Estimates for ideal, clean interfaces

surrogate r2SCAN+rVV10 gives AuZn(100) on LiI(100) (remark: this method failed a lab check: work of separation) a work of separation of 0.45 J m⁻².
surrogate r2SCAN+rVV10 gives VB(010) on YSi(001) a work of separation of 3.33 J m⁻².
surrogate r2SCAN+rVV10 gives trigonal La₂O₃(0001) on RbAgO(110) a work of separation of 0.44 J m⁻².
surrogate r2SCAN+rVV10 gives LiCl(100) on CdBr₂(0001) [4H polytype] a work of separation of 0.2 J m⁻².
surrogate r2SCAN+rVV10 predicts that P63mc ZnO(11-20) on P2/c NiWO4(120) has a work of separation of 1.43 J m⁻².
surrogate r2SCAN+rVV10 gives ZrC(100) on VB(111) a work of separation of 3.63 J m⁻².
surrogate r2SCAN+rVV10 gives Fm-3m Pb(110) on I222 Ag2BaSnS4(001) (remark: this method failed a lab check: work of separation) a work of separation of 0.47 J m⁻².
surrogate r2SCAN+rVV10 predicts that MoP(0001) on NbTe₄(110) has a work of separation of 2.7 J m⁻².
surrogate r2SCAN+rVV10 gives CoPt(001) on LaMg₃(100) a work of separation of 3.44 J m⁻².
surrogate r2SCAN+rVV10 predicts that BaPd(010) on YSi(010) has a work of separation of 1.16 J m⁻².
surrogate r2SCAN+rVV10 gives AuSn₄(010) on ScNi₂(100) a work of separation of 2.7 J m⁻².
surrogate r2SCAN+rVV10 gives LaNi₂(100) on MnS(100) (remark: this method failed a lab check: work of separation) a work of separation of 1.78 J m⁻².
surrogate r2SCAN+rVV10 predicts that Fm-3m HfB12(100) on Fm-3m MgSe(100) (remark: this method failed a lab check: work of separation) has a work of separation of 0.96 J m⁻².
surrogate r2SCAN+rVV10 gives YPt₃(100) on HgCdTe₂(001) [zincblende (100)] (remark: this method failed a lab check: work of separation) a work of separation of 1.71 J m⁻².
surrogate r2SCAN+rVV10 predicts that PtSn₂(110) on LaZn(110) has a work of separation of 2.04 J m⁻².
surrogate r2SCAN+rVV10 predicts that BaTe₂(100) on Ba₄As₂O(110) has a work of separation of 0.85 J m⁻².
surrogate r2SCAN+rVV10 gives HfSe₃(001) on NaTmS₂(101̄4) a work of separation of 0.39 J m⁻².
surrogate r2SCAN+rVV10 gives As(0001) on Te₃SeO₈(001) (remark: this method failed a lab check: work of separation) a work of separation of 0.19 J m⁻².
surrogate r2SCAN+rVV10 predicts that P63/mmc Na3P(0001) on F-43m BN(111)B has a work of separation of 2.35 J m⁻².
surrogate r2SCAN+rVV10 gives I4/mmm TiGa3(112) on Pm-3m TbZn(110) a work of separation of 2.48 J m⁻².
surrogate r2SCAN+rVV10 predicts that CoSn(202̄1) on CuTe(001) has a work of separation of 0.73 J m⁻².
surrogate r2SCAN+rVV10 predicts that ErMg(100) on SbI₃(0001) (remark: this method failed a lab check: work of separation) has a work of separation of 2.26 J m⁻².
surrogate r2SCAN+rVV10 gives PdSi(011) on MnAl(001) a work of separation of 3.05 J m⁻².
surrogate r2SCAN+rVV10 gives a Ru(0001) coating on Ti-terminated Ti₂GaC(0001) (211 MAX type) (remark: this method has passed no lab check, and failed one on pairs that react) a work of separation of 5.63 J m⁻².